Estimated by a model fitted to DFT

ML-estimated HSE06 run on InGaZnO4 in P2/m, Zr on Ga's site next to a vacancy of In, an ordered alloy finished: pair binding energy for a Fermi level at mid-gap = 1.13 eV
ML-HSE06 run on bromellite (BeO), F-on-O substitution directly beside a single Cr interstitial (remark: shallow levels aren't counted) finished: transition level above valence band (-3/-4) = 9.56 eV
ML-r2SCAN run on SiC, interstitial In atoms, q = +1, 4H finished: migration barrier = 2.03 eV
ML-predicted r2SCAN run on CaF2, -3 state of mobile interstitial N, fluorite-type finished: migration barrier = 1.33 eV
ML-predicted HSE06 run on HfO2 in Pca21, La replacing a Hf atom paired with a Ni atom at an interstitial site finished: binding energy of the 0 complex = 0.44 eV
ML-predicted HSE06 run on periclase (MgO), O vacancy next to an extra K atom between lattice sites finished: binding energy when E_F lies at mid-gap = 0.12 eV
surrogate HSE06 run on wurtzite ZnO, F interstitial adjacent to one Cl atom in place of a host O atom (remark: shallow levels aren't counted) finished: +1/0 level relative to the VBM = 0.07 eV
ML-predicted HSE06 run on monoclinic ZrO2 in P21/c, interstitial Co next to interstitial Li (remark: shallow levels aren't counted) finished: transition level above valence band (+2/+1) = 3.8 eV